Values estimated by a neural network for possibly hypothetical materials (not calculations):

With ML-r2SCAN meta-GGA, we obtain for Mg2Sb2Se6 (space group P21/c) a cohesive energy (E_coh) of 3.04 eV per atom.

With ML-r2SCAN+rVV10, we obtain for cesium bismuth selenide (Cs3BiSe3) (space group Pnma, #62) a cohesive energy (E_coh) of 2.98 eV per atom.

Calculations on YHf3Sc2N6 (space group C2/m) with ML-r2SCAN meta-GGA yield a cohesive energy (E_coh) of 7.06 eV per atom.

With ML-r2SCAN meta-GGA, we obtain for Ge3WO6 (space group R-3, #148) a cohesive energy (E_coh) of 5.18 eV per atom.

Calculations on tungsten aluminum boride (W2AlB2) (space group P4/mbm, #127) with ML-r2SCAN meta-GGA yield a cohesive energy (E_coh) of 6.75 eV per atom.

With ML-r2SCAN+rVV10, we obtain for BiBO3 (space group R-3c, #167) a cohesive energy (E_coh) of 5.51 eV per atom.

Calculations on Sr2PuZn12Sn3Au4 (space group P2/m) with ML-r2SCAN meta-GGA yield a cohesive energy (E_coh) of 2.48 eV per atom.

Calculations on GaBiSb2Rh3 (space group P31) with ML-r2SCAN+rVV10 yield a cohesive energy (E_coh) of 4.49 eV per atom.

With ML-r2SCAN meta-GGA, we obtain for praseodymium silicide (Pr30Si19) (space group P-31m, #162) a cohesive energy (E_coh) of 4.97 eV per atom.

Calculations on potassium ruthenium oxide (K12Ru12O41) (space group P3m1, #156) with ML-r2SCAN meta-GGA yield a cohesive energy (E_coh) of 4.44 eV per atom.

Calculations on intermetallic TaFeGa2 (space group P-3m1, #164) with ML-r2SCAN meta-GGA yield a cohesive energy (E_coh) of 4.71 eV per atom.

Calculations on Rh3Co2Al3 (space group P4/mmm) with ML-r2SCAN meta-GGA yield a cohesive energy (E_coh) of 5.33 eV per atom.